Rough figures, taken from calculations and perturbed at random

With approximate HSE06, we obtain for a single Zn vacancy adjacent to Li occupying one Zn site in InGaZnO4 (P2/m) (an ordered alloy) (remark: the host may rearrange around Li_Zn–v_Zn(0)) a complex binding energy with E_F at mid-gap of 0.05 eV.